Approximate values: calculated results with some random noise added.

Applied to Si-site vanadium neighboring a Si-on-C antisite defect in 4H-carborundum, approximate r2SCAN meta-GGA gives the binding energy (> 0 is attractive) for Si(C)× + vanadium(Si)× → (Si(C)–vanadium(Si))× as 0.63 eV.
Approximate r2SCAN+rVV10 with HSE06 band edges puts the Ev(MoSi₂N₄) - Ev(Mo₀.₂₅W₀.₇₅S₂) for the 2D heterostructure Mo₀.₂₅W₀.₇₅S₂/MoSi₂N₄ (remark: this method failed a lab check: barrier for holes) at 0.32 eV.
If you need the Ec(GaSe) - Ec(GeSe) for GaSe on GeSe, approximate r2SCAN+rVV10 with HSE06 band edges gives about -0.41 eV.
The table lists the approximate r2SCAN meta-GGA vacancy–solute binding energy (positive values indicate attraction) for Ta migration by the vacancy mechanism in Ir (Fm-3m, fcc, on Ir's site, paired with a vacancy of Ir) as -0.18 eV.
The approximate HSE06 hybrid DFT value of the energy of partitioning from GaAs into Al₀.₅Ga₀.₅As for substitutional Sb on the As site at the Al₀.₅Ga₀.₅As/GaAs(001) interface (incorporated dose: 1.56x10^14 at/cm2) is about 0.20 eV.
We consider Ga migration by the interstitial mechanism in Al2O3 (R-3c, corundum, charge +1), for which the approximate r2SCAN meta-GGA Em (3D) is 1.64 eV.
This section concerns hexagonal MoS₂(0001) with a tetragonal Ga₂AsP(112) [zincblende (110)] overlayer, whose Ev(Ga₂AsP) - Ev(MoS₂) in approximate r2SCAN+rVV10 with HSE06 band edges is about 0.46 eV.
